Within ML-r²SCAN+rVV10 with HSE06 band edges, Mg on Al's site in InAlTe3 (Cc) (remark: further charges may be stable) is found to have an acceptor ionization energy (0/−) of 0.13 eV. Within ML-HSE06, Fe vacancy in Cu2FeGaS4 (P21) (remark: further charges may be stable) is found to have an acceptor ionization energy (0/−) of 0.50 eV. Within ML-HSE06, phosphorus on the selenium site in BaSe (Fm-3m, #225) (remark: further charges may be stable) is found to have an acceptor ionization energy (0/−) of 1.40 eV. A silver-site vacancy in SnCdAg2Se3S (Cm, #8) was studied in ML-HSE06 (remark: further charges may be stable), where its acceptor ionization energy (0/−) equals 0.05 eV. Iron on the germanium site in HgK2GeTe4 (I-42m, #121) was studied in ML-r²SCAN+rVV10 with HSE06 band edges (remark: further charges may be stable), where its acceptor ionization energy (0/−) equals 0.51 eV. Hafnium on the tin site in SnCuLa3Se7 (P63, #173) was studied in ML-r²SCAN+rVV10 with HSE06 band edges (remark: further charges may be stable), where its acceptor ionization energy (0/−) equals 1.92 eV. Within ML-HSE06, a silicon-site vacancy in Ag2SiTe2Se (Cmc21, #36) (remark: further charges may be stable) is found to have an acceptor ionization energy (0/−) of 0.44 eV. Within ML-HSE06, silver on the hafnium site in Hf4SrO9 (Pmmn, #59) (remark: further charges may be stable) is found to have an acceptor ionization energy (0/−) of 1.09 eV. Nitrogen on the tellurium site in SnCdCu2TeSe3 (Cm, #8) was studied in ML-HSE06 (remark: further charges may be stable), where its acceptor ionization energy (0/−) equals 0.03 eV. Within ML-HSE06, a native yttrium interstitial in LuY3O6 (R-3, #148) (remark: further charges may be stable) is found to have an acceptor ionization energy (0/−) of 5.63 eV. Cd on Se's site in MgCd3Se4 (I-42m) was studied in ML-r²SCAN+rVV10 with HSE06 band edges (remark: further charges may be stable), where its acceptor ionization energy (0/−) equals 2.30 eV. Antisite tellurium on the selenium sublattice in CuGaInTeSe2 (P-1, #2) was studied in ML-r²SCAN with HSE06 band edges (remark: further charges may be stable), where its acceptor ionization energy (0/−) equals 1.34 eV.